Estimated by a model fitted to DFT

Q: What does surrogate DFT-HSE06 give for Ag on the In site complexed with Fe on the Zn site (Ag_In–Fe_Zn) in IGZO (InGaZnO4) (P2/m, monoclinic) (ordered alloy) (remark: shallow levels aren't counted)?
A: The transition level above valence band (+2/+1) is 0.1 eV.

Task: estimate the ML-estimated DFT-HSE06 result for Ca on Ga's site next to interstitial F in β-Ga2O3 (C2/m) (remark: shallow levels aren't counted).
Answer: transition level above valence band (+1/0) 0.47 eV